Estimates, from a fitted model

# ML-estimated highest phonon frequency [meV]; ML-estimated θ_D [K]
SrCe0.25Ge0.75N2: 102, 410
LaTl0.94B0.06O3: 87.3, 300
monoclinic HfS2O8 (space group C2/c, No. 15): 162, 440
AuNO: 179, 160
barium copper molybdenum selenide Ba2CuMoSe6: 36.7, 190
PC2Se2N3: 326, 170
Hg0.933Ba2Cu0.2Rb0.8O4.16: 81.1, 210
potassium magnesium phosphide K4MgP2: 50.4, 230
cubic K2NaGa0.99Si0.01F6 (space group Fm-3m, No. 225): 69.8, 400
KCl0.39Br0.61: 18.5, 190
tetragonal Co(BiO2)2 (space group P42/m, No. 84): 78.1, 230
lithium tin arsenide LiSn2As2: 35.5, 230
Mn2SiH2O5: 290, 490
Ag14As2Ir3Pb3S24: 51.4, 180
OSb2C2: 198, 180
GeFe3N0.95: 80.0, 430